Neural-network predictions for materials that may not exist (not simulated directly).

When orthorhombic SnSe₂N₄ (#33) is calculated with ML-hybrid DFT (HSE06), the predicted band gap is 2.6 eV.